Estimates from a network trained on simulations for real and hypothetical materials (not calculations).

We ran ML-r²SCAN on CaZr2Zn3 in No. 187 and found that its energy of the lowest-lying plasmon is 13.6 eV.

We ran ML-r²SCAN on YMg2Te in No. 63 and found that its energy of the lowest-lying plasmon is 13.3 eV.

When BaSr3In9NiAu3 in Im-3m is calculated with ML-r²SCAN, the energy of the lowest-lying plasmon is 10.9 eV.

When Sr2ZnFeN in No. 6 is calculated with ML-r²SCAN, the energy of the lowest-lying plasmon is 9.8 eV.

We ran ML-r²SCAN on Sr2Ca6Y in No. 225 and found that its energy of the lowest-lying plasmon is 4.6 eV.

When Y4Ag3Pt4 in No. 200 is calculated with ML-r²SCAN, the energy of the lowest-lying plasmon is 11.3 eV.

When V4InGeC2 in No. 187 is calculated with ML-r²SCAN, the energy of the lowest-lying plasmon is 17.1 eV.

When LaMg2Pd2Ga2 in No. 166 is calculated with ML-r²SCAN, the energy of the lowest-lying plasmon is 12.4 eV.

When PdPtAuAl in Pmmm is calculated with ML-r²SCAN, the energy of the lowest-lying plasmon is 18.1 eV.

When Ta11TiB4P3 in No. 140 is calculated with ML-r²SCAN, the energy of the lowest-lying plasmon is 22.6 eV.

We ran ML-r²SCAN on Ir2MnAl in P4/mmm and found that its energy of the lowest-lying plasmon is 21.0 eV.

When ScMgNiRu in No. 6 is calculated with ML-r²SCAN, the energy of the lowest-lying plasmon is 12.7 eV.

We ran ML-r²SCAN+rVV10 on Sc5S2 in No. 166 and found that its energy of the lowest-lying plasmon is 15.3 eV.

When Ca3La3Al2In3Ag in No. 99 is calculated with ML-r²SCAN, the energy of the lowest-lying plasmon is 11.3 eV.

We ran ML-r²SCAN on NiCu3Al8 in No. 221 and found that its energy of the lowest-lying plasmon is 11.7 eV.

We ran ML-r²SCAN on BaNi2Rh in Pmmn and found that its energy of the lowest-lying plasmon is 7.2 eV.

We ran ML-r²SCAN on Mn4Nb3In3Ru2 in C2/m and found that its energy of the lowest-lying plasmon is 15.3 eV.

We ran ML-r²SCAN+rVV10 on Ca7Y25GeBi9Se22 in No. 1 and found that its energy of the lowest-lying plasmon is 15.4 eV.

When Ca2Ga3Si5 in Ibam is calculated with ML-r²SCAN, the energy of the lowest-lying plasmon is 14.9 eV.

We ran ML-r²SCAN on Ba2Sr5MgPd2 in I-42m and found that its energy of the lowest-lying plasmon is 6.3 eV.

When UCo2Ge2 in C2/m is calculated with ML-r²SCAN, the energy of the lowest-lying plasmon is 17.3 eV.

We ran ML-r²SCAN on Ta3Al4 in I4/mmm and found that its energy of the lowest-lying plasmon is 19.3 eV.

When Sr2Pt4PdSb3 in P-4m2 is calculated with ML-r²SCAN, the energy of the lowest-lying plasmon is 12.9 eV.

We ran ML-r²SCAN on NbFeOsGa in No. 216 and found that its energy of the lowest-lying plasmon is 19.4 eV.

We ran ML-r²SCAN on Ti5Al6V2Au2 in No. 123 and found that its energy of the lowest-lying plasmon is 16.2 eV.

When TiCaPt in No. 38 is calculated with ML-r²SCAN, the energy of the lowest-lying plasmon is 11.2 eV.

We ran ML-r²SCAN on La2YAl7Ga4 in No. 160 and found that its energy of the lowest-lying plasmon is 13.9 eV.

When V2Tc in No. 164 is calculated with ML-r²SCAN, the energy of the lowest-lying plasmon is 10.7 eV.

We ran ML-r²SCAN on Gd2Sc2Si12Ni3Rh12 in No. 164 and found that its energy of the lowest-lying plasmon is 19.2 eV.

We ran ML-r²SCAN on MnFeNi in No. 74 and found that its energy of the lowest-lying plasmon is 10.8 eV.

When Ba3Ir2In3 in No. 63 is calculated with ML-r²SCAN, the energy of the lowest-lying plasmon is 10.0 eV.

When Zr2CaAg2 in No. 127 is calculated with ML-r²SCAN, the energy of the lowest-lying plasmon is 11.8 eV.